ZnPdO3 (space group No. 2) / ML-r²SCAN and HSE06 / ν of the strongest IR band: 570 cm⁻¹
SrAg4S3 (space group No. 63) / ML-r²SCAN + SOC / spin splitting ΔEVB: 0.00 meV
HfTi2O6 (space group No. 60) / ML-r²SCAN / m*_DOS,h: 4.9 m₀
SrHg2V2O8 (space group R-3) / ML-r²SCAN / pressure derivative of the band gap: 13 meV/GPa